Every entry in this file is a machine-learned estimate of what the listed functional would return, not a calculated or measured result. Some random noise has been added.

Modelling Mg occupying one Si site where YIn3 (relaxed from COD 1539399) meets Si(001) (remark: an idealized interface) with ML-r2SCAN, one finds that the bulk-to-interface segregation energy is -2.52 eV.
For the interface segregation energy for substitutional Te on the Si site at the buried interface of GdSi-covered Si(110) (remark: an idealized interface), the ML-r2SCAN value is -3.47 eV.
Q: What is the ML-r2SCAN relaxed work of separation for an interface holding a sheet density of 1.0e15 Ti atoms per cm² between NiAl(110) and VB(101) (CrB structure) (remark: not checked against measurements)? A: 2.96 J/m2.
Note on the Mn interstitial attached to the vacancy-centred CV cluster in Ge: interstitial detachment energy (cost of moving the added interstitial far from the cluster, all species neutral) with ML-HSE06 is about 4.6 eV.
For Ru(0001)/rock salt-type SrO(110) with P impurities at 4.5e14 cm⁻² between film and substrate (remark: not checked against measurements), we find the ML-r2SCAN interfacial work of separation (both surfaces relaxed, impurity retained by the one that binds it more strongly) to be 1.4 J/m2.
The ML-r2SCAN data give the best-site segregation energy (interface minus semiconductor interior) for amorphous PrYO3 on Ge(001) with an interstitial Cu atom at the interface (remark: an idealized interface; a learned potential made the glass) as about -1.0 eV.
The short answer is that the ML-r2SCAN interface segregation energy (referenced to the dopant inside the semiconductor, negative if the best interface site attracts it) for the amorphous B0.9Hf0.1O1.55/Si(001) interface with one Nb atom in an interstitial position (remark: an idealized interface; a learned potential made the glass) is about 0.1 eV.
Method: ML-HSE06; property: binding energy (drop in energy from two distant neutral defects to one neutral pair); structure: quartz-type GeO2 containing one Cr atom in place of a host Ge atom and Na at a site normally held by Ge as nearest neighbours; value: about 2.41 eV.
Question: For the nearest-neighbour configuration of a single F atom replacing Se and the Sn-on-Mo substitution in monolayer MoSe2, what is the pairing energy (isolated neutral defects minus neutral pair, positive if bound) in ML-HSE06? Answer: 1.94 eV.
For the nearest-neighbour configuration of a single Al interstitial and a single Cu interstitial in SnO2 (P42/mnm) (remark: all defects neutral), the pair binding energy expected from ML-HSE06 is -0.2 eV.
ML-HSE06 puts the pair dissociation energy (energy needed to split the neutral pair into isolated neutral defects) for substitutional P on the Cd site paired with one Si atom in place of a host Te atom at nearest-neighbour distance in CdTe (F-43m) at 2.3 eV.
Entry for As substituting for C next to a single Ta interstitial in 3C-SiC: ML-HSE06 defect-pair binding energy (all species neutral, positive for attraction) = 0.19 eV.
For the Te-on-S substitution next to Ag at an interstitial site in WS2 (P63/mmc), we find the ML-HSE06 binding energy (drop in energy from two distant neutral defects to one neutral pair) to be about 0.1 eV.
The value we adopt for the ML-HSE06 defect-defect binding energy of Bi occupying one O site adjacent to the Mn_Ge substitutional defect in GeO2 (P42/mnm) (remark: all defects neutral) is 2.0 eV.
